1. La4Cd5Te4Se7 (space group Amm2), Zr on La's site: ML-r2SCAN with HSE06 band edges (remark: further charges may be stable) charge-state transition level (+1/0) referenced to the VBM 1.4 eV
2. La2O2Te (space group I4/mmm), Zr on La's site: ML-hybrid DFT (HSE06) (remark: further charges may be stable) charge-state transition level (+1/0) referenced to the VBM 1.9 eV